Estimates from a network trained on simulations for real and hypothetical materials (not calculations)

ML-r²SCAN+rVV10 with HSE06 band edges gives KCl(100) (Fm-3m) on top of MnF2(100) (P42/mnm) a band offset VBM(KCl) − VBM(MnF2) of -1.0 eV. ML-r²SCAN+rVV10 with HSE06 band edges predicts that CaSnO3(01-12) (R-3) on top of LaScO3(001) (Pnma), lattice match 2 has a band offset VBM(CaSnO3) − VBM(LaScO3) of -0.7 eV. ML-r²SCAN+rVV10 with HSE06 band edges predicts that RuSb2(101) (Pnnm) on top of MoS2(0001) (R3m) has a band offset VBM(RuSb2) − VBM(MoS2) of 0.6 eV. ML-r²SCAN+rVV10 with HSE06 band edges gives CaF2(110) (Fm-3m) on top of Rb2CaH4(001) (I4/mmm) a band offset VBM(CaF2) − VBM(Rb2CaH4) of -3.9 eV. ML-r²SCAN+rVV10 with HSE06 band edges gives P63mc MgTe(11-20) on P-1 HfZrO4(001) [baddeleyite (001)] a band offset VBM(MgTe) − VBM(HfZrO4) of 2.6 eV. ML-r²SCAN+rVV10 with HSE06 band edges predicts that PtP2(100) (Pa-3) on top of TeO2(101) (P41212) has a band offset VBM(PtP2) − VBM(TeO2) of 1.8 eV. ML-r²SCAN+rVV10 with HSE06 band edges gives CaSnO3(100) (Pnma) on top of LaAlO3(10-14) (R-3c) a band offset VBM(CaSnO3) − VBM(LaAlO3) of -0.5 eV. ML-r²SCAN+rVV10 with HSE06 band edges predicts that Amm2 La4O4Se3(110) on I-42d CuInS2(110) has a band offset VBM(La4O4Se3) − VBM(CuInS2) of -0.4 eV. ML-r²SCAN+rVV10 with HSE06 band edges gives LaCuO2(01-12) (R-3m) on top of SrMg2Bi2(0001) (P-3m1) a band offset VBM(LaCuO2) − VBM(SrMg2Bi2) of -3.0 eV. ML-r²SCAN+rVV10 with HSE06 band edges predicts that CuBSe2(101) (I-42d) on top of CdSe(110) (F-43m) has a band offset VBM(CuBSe2) − VBM(CdSe) of 0.8 eV. ML-r²SCAN+rVV10 with HSE06 band edges gives Fd-3m La2Sn2O7(100) on Cmce Bi2TeO6(110) a band offset VBM(La2Sn2O7) − VBM(Bi2TeO6) of 0.0 eV. ML-r²SCAN+rVV10 with HSE06 band edges predicts that AlPO4(10-10) (P3121) on top of Li2S(110) (Fm-3m), lattice match 3 has a band offset VBM(AlPO4) − VBM(Li2S) of -4.3 eV.